- ML SnS<sub>2</sub> on a HfN(100) electrode: ML-r2SCAN+rVV10 unrelaxed work of separation 3.77 J/m²
- ML SnSe<sub>2</sub> on a Sn(100) electrode: ML-r2SCAN+rVV10 unrelaxed work of separation 0.70 J/m²
- ML MoSi<sub>2</sub>N<sub>4</sub> on an Al(110) electrode: ML-r2SCAN+rVV10 unrelaxed work of separation 0.28 J/m²
- ML MoS<sub>2</sub> on a Nb(100) electrode: ML-r2SCAN+rVV10 unrelaxed work of separation 3.17 J/m²